Surrogate-model predictions

1. 4H-SiC (space group P63mc), Mn_C-N_i complex: ML-predicted HSE06 binding energy (positive if they attract) (Mn_C(+1) + N_i(0) → Mn_C–N_i(+1)) 1.34 eV